Nb12Al14Cu4Pd39Rh [R-3m]
functional: ML-r²SCAN
bulk resistivity at room temperature: 68 μΩ·cm